Estimates for ideal, clean interfaces

Q: What does ML-r²SCAN+rVV10 give for MnIr(110) (P4/mmm) deposited on NbN(10-12) (P-6m2)?
A: The work of separation is 4.18 J/m².

Task: estimate the ML-r²SCAN+rVV10 result for LiPd(0001) (P-6m2) deposited on CsN3(110) (I4/mcm) (remark: this method failed a lab check: work of separation).
Answer: work of separation 0.27 J/m²